However they are worded, all statements below give machine-learned estimates of the named method's results, not calculations or measurements. Some random noise has been added.

The ML-estimated DFT-HSE06 data give the Eb for neutral defects (positive = bound) for interstitial Ta complexed with interstitial Hf (Ta_i–Hf_i) in zinc-blende ZnS (F-43m) as about 2.5 eV.
With exchange and correlation described by ML-estimated DFT-HSE06, the binding energy (positive if they attract) (between neutral defects) for interstitial Cl next to interstitial Cu in wurtzite BeO (P63mc) is about 4.82 eV.
With ML-estimated DFT-HSE06, the pairwise binding energy for MoTe$_{2}$ monolayer containing an added C atom on top of the layer and an adsorbed Ru atom as nearest neighbours (remark: all defects neutral) is about 0.2 eV.
If you need the association energy for neutral defects (> 0 is attractive) for interstitial oxygen paired with a chlorine-for-oxygen substitution in monoclinic zirconia (No. 14), ML-estimated DFT-HSE06 gives about 3.29 eV.
